{"formula": "Al3 Hf3 Nb2", "sg": "#193", "xc": "ML-r²SCAN", "remark": "without LO-TO splitting", "top zone-centre optical mode [cm^-1]": 391}
{"formula": "amorphous Si81Y19 oxynitride with 37% N", "xc": "an ML model of a learned potential", "density (d) [g/cc]": 3.2}
{"formula": "Np1 Rb3 Se6 Sr2", "sg": "#12", "xc": "ML-r2SCAN+rVV10", "valence-band hole effective mass [m₀]": 6}
{"formula": "O8 Pb6 Sn1", "sg": "#216", "xc": "ML-HSE06", "optical permittivity ε_opt": 4.7}
{"formula": "Ti", "sg": "P63/mmc", "case": "dilute Sn solute", "xc": "ML-r²SCAN", "heat of solution with respect to the pure elemental solute [eV]": -1.1}
{"formula": "CaZrCu4Al2", "sg": "P-6m2", "xc": "ML-r²SCAN", "incompressibility [GPa]": 90}
{"formula": "amorphous Al–K–Ge–O (24.7 at.% Al, 16.4 at.% K, 4.6 at.% Ge and 54.3 at.% O)", "xc": "ML-r2SCAN+rVV10", "remark": "a learned potential made the glass", "mass per unit volume [g/cc]": 2.7}
{"formula": "Ca1 O1", "sg": "#225", "case": "interstitial Ca (Ca_i) diffusion, ion charge: 2, path: the easiest", "xc": "ML-HSE06 on a learned potential's paths", "migration energy ΔE_m [eV]": 0.8}